Estimated by a model fitted to DFT

According to ML-r2SCAN+rVV10, cubic CdS(100) on a cubic SnF3(100) substrate has an ideal work of separation (W_sep) of 0.6 J m-2.

At the ML-r2SCAN+rVV10 level, kagome CoSn(10-10) on a tetragonal Pd4S(001) substrate shows an ideal work of separation (W_sep) of 3.59 J m-2.

According to ML-r2SCAN+rVV10, Pm-3m KZnF3(100) on R-3m GaGeTe(0001) has an ideal work of separation (W_sep) of 0.34 J m-2.

At the ML-r2SCAN+rVV10 level, cubic ScPt(110) on a tetragonal Zr2Si(211) substrate shows an ideal work of separation (W_sep) of 2.94 J m-2.

At the ML-r2SCAN+rVV10 level, cubic ScPd3(111) on a rhombohedral ZnPdF6(0001) substrate (remark: this method failed a lab check: work of separation) shows an ideal work of separation (W_sep) of 3.97 J m-2.

At the ML-r2SCAN+rVV10 level, Ti(0001)/Sb2O3(100) (remark: this method failed a lab check: a work of adhesion's change between two substrates) shows a separation work of 3.8 J m-2.

According to ML-r2SCAN+rVV10, MoSi2-type OsAl2(001) on a tetragonal MgH2(100) substrate has an ideal work of separation (W_sep) of 1.32 J m-2.

At the ML-r2SCAN+rVV10 level, Na(110)/MoN(10−11) (remark: this method has passed no lab check, and failed one on pairs that react) shows a separation work of 1.43 J m-2.

At the ML-r2SCAN+rVV10 level, trigonal Cs2PtC2(10-10) on a cubic Ge(110) substrate shows an ideal work of separation (W_sep) of 0.44 J m-2.

At the ML-r2SCAN+rVV10 level, tetragonal ZrSiS(001) on a cubic ScSe(100) substrate shows an ideal work of separation (W_sep) of 0.8 J m-2.

According to ML-r2SCAN+rVV10, hcp Lu(0001) on a CsCl-type SmRh(111) substrate has an ideal work of separation (W_sep) of 3.36 J m-2.

According to ML-r2SCAN+rVV10, cubic Cu3Au(100) on a hexagonal LaGa2(0001) substrate has an ideal work of separation (W_sep) of 2.85 J m-2.